Machine-learning estimates, not calculations

Hf0.5Zr0.5O2 in hafnia's polar orthorhombic form, with Hf and Zr in alternate (001) planes, strontium in place of one zirconium atom paired with a tantalum atom occupying a hafnium site
functional: estimated HSE06
reaction energy gain for Sr_Zr(-2) + Ta_Hf(+1) → Sr_Zr–Ta_Hf(-1): 0.5 eV

monoclinic ZrO2, Ca on Zr's site next to Fe on Zr's site
functional: surrogate HSE06
binding energy evaluated at the host's own trapped hole's level: 0.53 eV

rock-salt MgO, Sn on Mg's site next to interstitial Fe
functional: ML-estimated HSE06
energy released by the reaction Sn_Mg(-1) + Fe_i(0) + e⁻ → Sn_Mg–Fe_i(-2): 0.83 eV

monoclinic HfO2, nearest-neighbor pair of substitutional F on the O sublattice and Cd in place of one Hf atom
functional: estimated HSE06
pair binding energy at total charge -3: 0.79 eV

α-quartz GeO2 in P3121, substitutional In on the Ge sublattice beside Be substituting for Ge
functional: ML-estimated HSE06
remark: shallow levels aren't counted
position of the -1/-2 level above the VBM: 3.32 eV

zinc-blende BAs, V_As-O_i pair
functional: surrogate HSE06
remark: shallow levels aren't counted
+1/0 ionization level above the VBM: 0.67 eV

hexagonal GaN, Na_i defect and a single B atom replacing Ga side by side
functional: estimated HSE06
complex binding energy for total charge +1: 0.26 eV

SrTiO3 in I4/mcm, Nb migration by the interstitial mechanism, tetragonal, charge +5
functional: surrogate r2SCAN
hopping barrier for long-range diffusion: 3.18 eV

zinc-blende GaAs, extra, interstitial C atom paired with a Cu interstitial
functional: ML-predicted HSE06
remark: shallow levels aren't counted
transition level above valence band (+1/0): 0.69 eV

β-Ga2O3, nearest-neighbour pair of a single Mo atom replacing Ga and an interstitial O atom
functional: estimated HSE06
remark: shallow levels aren't counted
+2/+1 level relative to the VBM: 1.36 eV

bulk 2H-MoS2, Cl on interstitial sites in charge state +1
functional: estimated r2SCAN
diffusion barrier: 0.73 eV

zinc-blende InP, single Y atom replacing In directly beside the Ga_P substitutional defect
functional: estimated HSE06
binding energy (positive if they attract) (Ga_P(+1) + Y_In(0) → Ga_P–Y_In(+1)): 0.22 eV

wurtzite AlN, selenium substituting for nitrogen beside carbon replacing an aluminum atom
functional: surrogate HSE06
remark: shallow levels aren't counted
transition level above valence band (-3/-4): 5.58 eV

wurtzite ZnO, mobile interstitial P carrying total charge +1
functional: estimated r2SCAN
migration enthalpy: 1.16 eV

zinc-blende CdTe in F-43m, F_Te substitution paired with a Cl_i interstitial
functional: ML-predicted HSE06
binding energy (positive if they attract) (F_Te(+1) + Cl_i(-1) → F_Te–Cl_i(0)): 0.97 eV

3C-SiC in F-43m, N substituting for C as a nearest neighbour of one Al atom in place of a host Si atom
functional: surrogate HSE06
pair binding energy for a Fermi level at the conduction band's bottom: 0.95 eV

rhombohedral LaAlO3, mobile interstitial Sn in the +2 charge state
functional: ML-predicted HSE06
migration barrier: 1.44 eV

alpha-Al2O3 in R-3c, As_Al-Sn_Al pair
functional: surrogate HSE06
remark: shallow levels aren't counted
ε(+2/+1) − E_V: 3.3 eV

diamond cubic Si in Fd-3m, Fe_Si-In_Si pair
functional: ML-predicted HSE06
binding energy (Fermi level at mid-gap): 0.6 eV

c-BN, In_B-O_i complex
functional: surrogate HSE06
binding energy (positive if they attract) (Fermi level at the valence band's top): 0.38 eV

Si2N2O in Cmc21, F on O's site next to Sn on Si's site
functional: surrogate HSE06
remark: shallow levels aren't counted
transition level above valence band (+1/-1): 3.08 eV

BeO in P63mc, interstitial Zr [+4], wurtzite
functional: estimated r2SCAN
activation energy for migration: 2.77 eV

ZrSiO4 in I41/amd, interstitial Fe diffusion, zircon-type, charge +2
functional: ML-predicted HSE06
migration barrier: 0.49 eV

hexagonal La2O3, +2 state of interstitial C
functional: ML-predicted r2SCAN
activation energy for migration: 1.44 eV